Provenance: each value below was estimated by a machine-learned model emulating the named method, and none was calculated or measured. Some random noise has been added.

For TiN (001) on tungsten carbide-structured TaN (10$\bar{1}$0) with chlorine impurities at 1.2e15 cm⁻² where the two meet (remark: this method has passed no lab check, and failed one on pairs that react), the surrogate r²SCAN+rVV10 work of separation is 2.2 J/m².
The entry for a layer of Ca (111) on a substrate of N-terminated Ta$_2$N (11$\bar{2}$1) with 4.9 atoms of oxygen per square nanometre sandwiched between them (remark: this method has passed no lab check, and failed one on pairs that react) records the surrogate r²SCAN+rVV10 separation energy per unit area (after relaxation, impurity kept on the side that minimizes the energy) as about 1.32 J/m².
Question: For Rh (111) on baddeleyite-structured ZrO$_2$ ($\bar{1}$11) with sulfur impurities at 9.0e14 cm⁻² trapped beneath the film (remark: not checked against measurements), what is the relaxed separation work (lower of the values for leaving the impurity on the film or on the substrate) in surrogate r2SCAN meta-GGA? Answer: 0.1 J/m².
For the chlorine-germanium pair (Cl(N)–Ge(B)) in h-BN, surrogate HSE06 hybrid DFT gives the complex binding energy (positive = bound) for neutral defects as 5.46 eV.
